Surrogate-model predictions

Formula, Symmetry, Case, Method, Result
indium(III) phosphide, -, sulfur-for-phosphorus substitution adjacent to cobalt in an interstitial position, surrogate HSE06, binding energy (positive if they attract) (Fermi level at the valence band's top) -0.65 eV
4H-silicon carbide, #186, titanium-for-silicon substitution adjacent to lithium in an interstitial position, ML-HSE06, binding energy (positive if they attract) (between neutral defects) 1.26 eV
gallium(III) nitride, -, oxygen-for-nitrogen substitution adjacent to chromium in an interstitial position, ML-HSE06, binding energy (positive if they attract) (O_N(+1) + Cr_i(+1) → O_N–Cr_i(+2)) -0.51 eV
ceria (cerium(IV) oxide), -, magnesium-for-cerium substitution adjacent to a phosphorus-for-cerium substitution, estimated HSE06, binding energy (positive if they attract) (Mg_Ce(+1) + P_Ce(+2) → Mg_Ce–P_Ce(+3)) 0.64 eV